Machine-learning estimates, not calculations

## polar orthorhombic hafnium oxide in Pca2$_1$, #29, (C$_{\mathrm{O}}$–S$_{\mathrm{O}}$) defect complex
ML-estimated HSE results
association energy for C$_{\mathrm{O}}^{2-}$ + S$_{\mathrm{O}}^{2-}$ -> (C$_{\mathrm{O}}$–S$_{\mathrm{O}}$)$^{4-}$ (energy released on pairing): 0.01 eV

## silicon carbide in P6$_3$mc, #186, migration of the Co interstitial, 4H, doubly positive
ML-estimated r²SCAN results
migration barrier: 2.35 eV

## alumina in R$\bar{3}$c, #167, migration of the Lu interstitial, corundum, triply positive
estimated r²SCAN results
migration barrier: 4.15 eV